# Estimates from a network trained on simulations (not simulated directly)

## Si₂SeO₃ (space group Cm)
ML-r2SCAN and r2SCAN+rVV10 results
static dielectric constant: 4.39

## K2S2O5 (space group P21/m)
ML-DFT-PBEsol results
static dielectric constant: 6.00

## RaTiN₂ (space group I4̄2d)
ML-DFT-r2SCAN results
static dielectric constant: 24.2

## Ba3RaTiN4 (space group P1)
ML-DFT-r2SCAN results
static dielectric constant: 25.8

## Ag₂SiTe₃ (space group Cc)
ML-r2SCAN and r2SCAN+rVV10 results
static dielectric constant: 13.0

## MgZn₂SnPN₅ (space group P2₁)
ML-DFT-r2SCAN results
static dielectric constant: 10.3

## manganese phosphorus trisulfide (space group R3̄)
ML-r2SCAN+rVV10 and PBEsol+U results
static dielectric constant: 9.7

## Rb₂UMo₂O₁₀ (space group P1̄)
ML-DFT-r2SCAN results
static dielectric constant: 7.9

## BaSn₂O₃ (space group C2/c)
ML-DFT-r2SCAN results
static dielectric constant: 16.3

## BaSr₂Si₃O₉ (space group Cm)
ML-DFT-r2SCAN results
static dielectric constant: 8.9

## AgAlO3 (space group R-3)
ML-DFT-r2SCAN results
static dielectric constant: 16.1

## Mg₃ZnNi₄Ag₈O₁₆ (space group C2/c)
ML-r2SCAN0 results
static dielectric constant: 11.7

## Fr3ZrGeH5Pd2 (space group C2/c)
ML-DFT-r2SCAN results
static dielectric constant: 11.6

## Ba₂AlGaAs₂O₂ (space group Pnma)
ML-DFT-r2SCAN results
static dielectric constant: 14.2

## LaYMo2N6 (space group P1)
ML-r2SCAN and HSE06 results
static dielectric constant: 28.1

## Rh₃BO₆ (space group Pnma)
ML-r2SCAN+U and HSE06 results
static dielectric constant: 10.4

## Rb₂PoBr₆ (space group Fm3̄m)
ML-r2SCAN and r2SCAN+rVV10 results
static dielectric constant: 8.1

## Li3CoO4 (space group C2/m)
ML-r2SCAN+U and HSE06 results
static dielectric constant: 15.9

## Ba₂Sb₂O₇ (space group Imma)
ML-DFT-r2SCAN results
static dielectric constant: 15.3

## Ga₂CS (space group I4̄2d)
ML-DFT-r2SCAN results
static dielectric constant: 12.1

## AlGaGe₂B₂O₁₀ (space group C222)
ML-DFT-r2SCAN results
static dielectric constant: 8.7

## Ga₂VCl₈ (space group C2/c)
ML-r2SCAN+U+rVV10 and HSE06 results
static dielectric constant: 4.31

## BaAg₂SnTe₄ (space group I222)
ML-r2SCAN+rVV10 results
static dielectric constant: 14.9

## LiIrF₇ (space group P1)
ML-PBEsol+U results
static dielectric constant: 5.67